Compound & Symmetry & Case & Functional & Remark & Result \\
\hline
(100)-oriented tetragonal Ti5NiIr2 surface & I4/mcm, tetragonal & - & ML-DFT (r2SCAN) & - & work function Φ 3.91 eV \\
cubic Sc14MnNi7Rh2 & Fm-3m, cubic & Ni vacancy migration, path: the easiest & ML-r2SCAN on a learned potential's paths & - & diffusion barrier 1.53 eV \\
MgTiO3(0001) [R-3] contacted by CuTe(001) [Pmmn] & - & - & ML-r2SCAN+rVV10 with HSE06 band edges & this method failed a lab check & Schottky barrier to the conduction band 3.43 eV \\
Pb(111)/B2O3(01−11) (trigonal boria type) interface & - & - & ML-r2SCAN+rVV10 with HSE06 band edges & - & Schottky barrier to the conduction band 2.64 eV \\
rhombohedral KGdS2 & R-3m, rhombohedral & vacant K site & ML-r2SCAN+rVV10 with HSE06 band edges & further charges may be stable & acceptor ionization energy (0/-1) 0.39 eV \\
solid solution of lanthanum in platinum at a temperature of 500 K & - & - & ML-DFT (r2SCAN) & - & segregation free energy at grain boundaries (ΔF_seg) -1.42 eV \\
hexagonal Sc6CoBi2 & P-62m, hexagonal & - & ML-DFT (r2SCAN) & - & incompressibility 71 GPa \\
cubic Sr2TiGeO6 & Fm-3m, cubic & - & ML-PBE0 & - & ε(0) 35.2 \\
KF(100) [Fm-3m] contacted by LiTl(100) [Pm-3m] & - & - & ML-r2SCAN+rVV10 with HSE06 band edges & this method failed a lab check & Schottky barrier to the conduction band 1.53 eV \\
monoclinic Tl(TeO3)Cl & P2_1/m, monoclinic & - & ML-DFT (r2SCAN) & - & predicted E_gap 2.87 eV \\
Ti3Pt5/GaN(000-1) Schottky contact & - & - & ML-r2SCAN with HSE06 band edges & this method failed a lab check & Schottky barrier to the conduction band 1.12 eV \\
InAs/In0.5625Al0.4375As0.5Sb0.5 interface grown on GaSb(001) & - & - & ML-HSE06 with spin–orbit coupling & this method failed a lab check & valence band offset ΔEv (positive if lower in In0.5625Al0.4375As0.5Sb0.5) -0.17 eV \\
amorphous Si51Hf36Ti13 oxide & - & - & ML-r2SCAN+rVV10 & a learned potential made the glass & density 4.78 g/cm³ \\
amorphous P92Ti8 oxide & - & - & ML-r2SCAN+rVV10 & a learned potential made the glass & Young's modulus E 58 GPa \\
film of NaAlF4(010) [Cmcm] on ZrS3(001) [P2_1/m] & - & - & ML-r2SCAN+rVV10 with HSE06 band edges & - & valence band offset ΔEv (positive if lower in ZrS3) -3.09 eV \\
amorphous Al73H27 (2.102 g/cm3) & - & - & ML-DFT (r2SCAN) & a learned potential made the glass & static k value 13.9 \\